{"compound": "CdP2 (100) on Si (110), lattice match 3", "method": "ML-r2SCAN+rVV10 with HSE06 band edges", "valence offset (film less substrate) [eV]": -0.6}
{"compound": "P63/mmc InGaO3(11-20) on Pnma PrScO3(100)", "method": "ML-r2SCAN+rVV10 with HSE06 band edges", "remark": "4f levels left out", "valence offset (film less substrate) [eV]": -0.3}
{"compound": "KErTe2 (10-11) on P2As2Te5 (0001) [P-3m1]", "method": "ML-r2SCAN+rVV10 with HSE06 band edges", "remark": "4f levels left out", "valence offset (film less substrate) [eV]": -0.1}
{"compound": "Fm-3m TbN(100) on Pnma SrCaSi(100)", "method": "ML-r2SCAN+rVV10 with HSE06 band edges", "remark": "4f levels left out", "valence offset (film less substrate) [eV]": -0.9}
{"compound": "AlP (110) on Ar (100)", "method": "ML-r2SCAN+rVV10 with HSE06 band edges", "valence offset (film less substrate) [eV]": 4.8}
{"compound": "AlP (111)A on Sc2S3 (001)", "method": "ML-r2SCAN+rVV10 with HSE06 band edges", "valence offset (film less substrate) [eV]": 0.6}
{"compound": "KF (100) on Cu2CdGeSe4 (001)", "method": "ML-r2SCAN+rVV10 with HSE06 band edges", "valence offset (film less substrate) [eV]": -3.9}
{"compound": "AgInTe2 (001) on SrTiO3 (100)", "method": "ML-r2SCAN+rVV10 with HSE06 band edges", "valence offset (film less substrate) [eV]": 1.8}
{"compound": "NdOCl (001) on SiO2 (110) [I-42d]", "method": "ML-r2SCAN+rVV10 with HSE06 band edges", "remark": "4f levels left out", "valence offset (film less substrate) [eV]": 1.6}
{"compound": "P-3m1 La2O3(01-11) on Cmce Bi2TeO6(010)", "method": "ML-r2SCAN+rVV10 with HSE06 band edges", "valence offset (film less substrate) [eV]": 0.2}
{"compound": "GaP (110) on Cu2ZnGeS4 (110), lattice match 2", "method": "ML-r2SCAN+rVV10 with HSE06 band edges", "valence offset (film less substrate) [eV]": 0.2}
{"compound": "CdO (100) on CdTe (110)", "method": "ML-r2SCAN+rVV10 with HSE06 band edges", "valence offset (film less substrate) [eV]": -1.0}